Machine-learning estimates, not calculations

- Ag(111) on molybdenum disilicide-type MoSi2(110): surrogate r2SCAN+rVV10 (remark: this method has passed no lab check, and failed one on pairs that react) interfacial cleavage energy 2.2 J/m2
- orthorhombic TiB(210)/tetragonal Rb2CaH4(001) interface: surrogate r2SCAN+rVV10 (remark: this method failed a lab check: work of separation) work of separation (WoS) 0.9 J/m2
- Pt(001) on fluorite-type PbF2(111): surrogate r2SCAN+rVV10 (remark: this method failed a lab check: a work of adhesion's change between two substrates) interfacial cleavage energy 0.8 J/m2
- cubic PrMg2(110)/cubic InTe(110) interface: surrogate r2SCAN+rVV10 work of separation (WoS) 2 J/m2
- P21/c LaTaO4(100) on I4mm BaSrTi2O6(100) [perovskite (110)]: surrogate r2SCAN+rVV10 work of separation (WoS) 1.3 J/m2
- Fm-3m KI(100) on Pca21 ZrO2(100): surrogate r2SCAN+rVV10 work of separation (WoS) 0.5 J/m2
- orthorhombic SiSe2(010)/cubic SnF3(100) interface: surrogate r2SCAN+rVV10 work of separation (WoS) 0.3 J/m2
- tetragonal In(101)/rhombohedral Bi2Te2Se(0001) interface: surrogate r2SCAN+rVV10 (remark: this method failed a lab check: work of separation) work of separation (WoS) 0.4 J/m2
- P-3m1 TiTe2(0001) on I4/mmm In(101): surrogate r2SCAN+rVV10 work of separation (WoS) 0.6 J/m2
- orthorhombic AgCuS(010)/tetragonal K2MgH4(001) interface: surrogate r2SCAN+rVV10 work of separation (WoS) 0.3 J/m2
- P63/mmc Ti(10-11) on Pnma Sr2Sn(001): surrogate r2SCAN+rVV10 (remark: this method failed a lab check: work of separation) work of separation (WoS) 1.7 J/m2
- trigonal SiTe2(0001)/tetragonal MoO2(001) interface: surrogate r2SCAN+rVV10 work of separation (WoS) 0.9 J/m2